Predictions of a model fitted to DFT for known or invented materials (not calculations)

GaAs/Al0.5625Ga0.4375As on InAs(110) | ML-HSE06 with spin–orbit coupling (remark: this method failed a lab check) | hole barrier from the first layer into the second 0.28 eV
interface of Ga0.5Al0.5As with In0.0625Al0.9375As0.5P0.5, coherently strained to (001)-oriented GaAs | ML-HSE06 with spin–orbit coupling (remark: this method failed a lab check) | hole barrier from the first layer into the second 0.44 eV